These calculated values have been blurred a little, so none is exact

We ran approximate DFT-HSE06 on a F-on-O substitution paired with a vacancy on the Si sublattice in sinoite (Si2N2O) (remark: the host may rearrange around F_O–v_Si(0)) and found that its (0/-1) CTL below the CBM is 4.1 eV. We ran approximate DFT-HSE06 on a Ca-on-La substitution paired with a vacancy on the La sublattice in rhombohedral perovskite AlLaO3 (remark: the host may rearrange around Ca_La–v_La(0); Ca_La–v_La(-4) may not be converged) and found that its (0/-4) CTL below the CBM is 4.16 eV. We ran approximate DFT-HSE06 on a Si-on-As substitution paired with a vacancy on the Ga sublattice in GaAs (gallium arsenide) (remark: Si_As–v_Ga can rearrange into a lower defect) and found that its (-2/-3) CTL below the CBM is 0.41 eV. When Zn on Ga's site next to a vacancy of Ga in zinc-blende GaP in F-43m is calculated with approximate DFT-HSE06 (remark: the host may rearrange around Zn_Ga–v_Ga(-2); Zn_Ga–v_Ga can rearrange into a lower defect), the (-2/-3) CTL below the CBM is 1.06 eV. When a B-on-C substitution paired with a Sc-on-Si substitution in 4H-SiC in P6_3mc is calculated with approximate DFT-HSE06 (remark: B_C–Sc_Si can rearrange into a lower defect), the (0/-1) CTL below the CBM is 2 eV. We ran approximate DFT-HSE06 on a N-on-O substitution paired with an Y-on-Ti substitution in anatase TiO2 in I4_1/amd and found that its (+1/-2) CTL below the CBM is 1.48 eV. When a Fe-on-Ga substitution paired with a Si-on-Ga substitution in GaN (gallium nitride) is calculated with approximate DFT-HSE06, the donor ionization energy (+1/0) is 1.38 eV. We ran approximate DFT-HSE06 on C on O's site next to Si on Hf's site in HfZrO4 in Pc (an ordered alloy) and found that its (+4/+2) CTL below the CBM is 2.33 eV. We ran approximate DFT-HSE06 on a C-on-O substitution paired with a Hf-on-Ga substitution in beta-Ga2O3 in C2/m (remark: the host may rearrange around C_O–Hf_Ga(+3); the host may rearrange around C_O–Hf_Ga(+2)) and found that its (+3/+2) CTL below the CBM is 2 eV.